| compound | symmetry | functional | estimated absorption onset energy minus bandgap [eV] |
|---|---|---|---|
| C16H12N4O4Sr | C2/c | ML-r2SCAN+rVV10 shifted to the HSE06 gap | 0.055 |